compound, space group, method, interband contribution to ε_2 at 3 eV
orthorhombic TaRuRhIr, Pmmm, ML-r2SCAN, 34.1
orthorhombic Au2NiAl, Fmmm, ML-r2SCAN, 12.6
monoclinic Y2Ti2Co2Si3Ge3, Cm, ML-r2SCAN, 16.0
Ti4AlN3, P63/mmc, ML-r2SCAN, 9.5
tetragonal Pd2SrSb3, P-4m2, ML-r2SCAN, 7.9
orthorhombic UPu2S6, Immm, ML-r²SCAN+rVV10, 6.58
Sc3TiAs4, Cmmm, ML-r²SCAN+rVV10, 12.9
monoclinic Mo2Rh2Pt5, C2/m, ML-r2SCAN, 23.6
monoclinic NbAg2BiAu2, Cm, ML-r²SCAN+rVV10, 16.5
orthorhombic ScTi2Mn, Imm2, ML-r2SCAN, 16.0
tetragonal Ca2RuN4, I4/mmm, ML-r²SCAN+U, 6.29
cubic HfTiZnIr, F-43m, ML-r2SCAN, 13.2
tetragonal Y2Os5B2Sb, P4/mbm, ML-r2SCAN, 17.2
tetragonal W2CuAu, P4mm, ML-r2SCAN, 20.3
cubic V4SiS8, F-43m, ML-r2SCAN, 7.11
tetragonal Ca4Hf3V2Ag2N4, P4/mmm, ML-r2SCAN, 7.9
Ti2Mn2BiPtRh2, P-42m, ML-r2SCAN, 20.7
cubic ZrCuPtSn, F-43m, ML-r2SCAN, 14.5
cubic BiAuS, P213, ML-r2SCAN, 14.4
rhombohedral Y3Pd8Ga, R3m, ML-r2SCAN, 12.2
SrIr2Zn3, Cmcm, ML-r2SCAN, 7.55
hexagonal La2B3Br, P-6m2, ML-r2SCAN, 8.4
Heusler HoCu2In, -, ML-r2SCAN, 11.8
YCr2Ge2, I4/mmm, ML-r2SCAN, 14.5
rhombohedral LaScAsSe, R3m, ML-r²SCAN+rVV10, 7.78
hexagonal LaYMg10Zn6In16, P6/mmm, ML-r2SCAN, 9.6
rhombohedral Mg12Nb3Ni2Rh, R-3, ML-r2SCAN, 13.8
tetragonal Li2RuCu, P4/mmm, ML-r2SCAN, 10.5
ScZn2Ge, P4/mmm, ML-r2SCAN, 14.0
Sc4Ni5Zn2, P2/m, ML-r2SCAN, 12.3
tetragonal ordered Al1.5Ga1.5Pd, I-4m2, ML-r2SCAN, 16.0
orthorhombic Hf2Zn2Ga, Cmmm, ML-r2SCAN, 15.2